Learned estimates of DFT results for real and hypothetical materials (not first-principles results).

We ran ML-r2SCAN meta-GGA on Ca6Nd3Al6Ga3Pt8Au16 in C2/m and found that its density is 11.5 g/cm³.